Estimated by a model fitted to DFT

a tetragonal TiGa$_3$(001)/cubic LaAlO$_3$(100) stack was studied in ML-r²SCAN+rVV10 (remark: this method failed a lab check: work of separation), where its work of separation equals 2.1 J/m^2.
Within ML-r²SCAN+rVV10, a tetragonal CuInSe$_2$(101)/tetragonal AgInS$_2$(101) stack is found to have a work of separation of 1.3 J/m^2.
Within ML-r²SCAN+rVV10, a cubic V$_3$Ge(110)/body-centered tetragonal In(001) stack is found to have a work of separation of 3.1 J/m^2.
Within ML-r²SCAN+rVV10, a cubic ZrMo$_2$(110)/C15 YRh$_2$(110) stack is found to have a work of separation of 5.4 J/m^2.
Within ML-r²SCAN+rVV10, a tetragonal V$_5$Si$_3$(100)/tetragonal TeO$_2$(101) stack (remark: this method failed a lab check: work of separation) is found to have a work of separation of 4.2 J/m^2.
a zircon-type YVO$_4$(100)/tetragonal RbN$_3$(100) stack was studied in ML-r²SCAN+rVV10, where its work of separation equals 0.9 J/m^2.
a rock-salt LuN(100)/perovskite LaRhO$_3$(110) stack was studied in ML-r²SCAN+rVV10, where its work of separation equals 2 J/m^2.
a hexagonal La(0001)/orthorhombic CaB$_2$O$_4$(001) stack was studied in ML-r²SCAN+rVV10 (remark: this method failed a lab check: work of separation), where its work of separation equals 0.7 J/m^2.